Approximate values: calculated results with some random noise added.

With the approximate HSE06 with spin–orbit coupling functional, the conduction band offset ΔEc (positive if lower in InAs0.5P0.5) for InAs1−xPx (x = 0.5)/indium phosphide, strained to InAs0.25P0.75 (001) works out to about 0.27 eV.
For the upper-bound migration barrier for 3D percolation of interstitial fluorine diffusion in ordered crystalline IGZO (1- charge state), approximate r2SCAN meta-GGA yields 2.68 eV.
For reference, the approximate r2SCAN meta-GGA segregation energy at the most favorable site for Co dissolved in Ni at 400 K is about 0.03 eV.
For sample 14 of the a-Ti0.50(Si,Ge)0.50/Si0.5Ge0.5 contact stack with Se-for-Si substitution at film site 4 (next to 4 Ti and 2 Ge), approximate r²SCAN (VASP, relaxed) gives the change in electron barrier height (ΔΦB,n) as 0.08 eV.
Within approximate dielectric-dependent hybrid with spin–orbit coupling, the conduction band offset ΔEc (positive if lower in β-Al0.5In0.25Ga1.25O3) for β-Al0.5In0.25Ga1.25O3/β-(AlxIn1−x)2O3 (x = 0.75), strained to β-Al0.5In0.25Ga1.25O3 (−201) comes to 0.62 eV.
For reference, the approximate HSE06 with spin–orbit coupling change in electron barrier height (ΔΦB,n) for the As-doped a-Ti0.50Si0.50/Si contact (sample 26, dopant on Si site 4 in plane 4, with 4 Si neighbors) is -0.49 eV.
Within approximate r2SCAN meta-GGA, the solute–vacancy binding energy Eb (Eb > 0 for attraction) for diffusion of molybdenum-site germanium via molybdenum vacancies in bcc molybdenum comes to 0.46 eV.
Our approximate PBE0 estimate of the (-/2-) double acceptor level above the valence band for the gallium-hydrogen pair (Ga_Al–H_i) in sapphire (aluminum oxide) (remark: some electrons of Ga_Al–H_i(-2) may be the host's own) is about 8.71 eV.
The approximate r2SCAN meta-GGA result for the upper-bound migration barrier for 3D percolation of W migration by the interstitial mechanism in TiO2 (P42/mnm, rutile, charge +6) is about 1.92 eV.
The interface segregation energy E_seg with respect to bulk Ge that approximate HSE06 hybrid DFT assigns to interstitial Cu at the Ge/Si(001) interface (1.69×10¹⁴ cm⁻²) (remark: another sort of site lies lower) is about -0.39 eV.
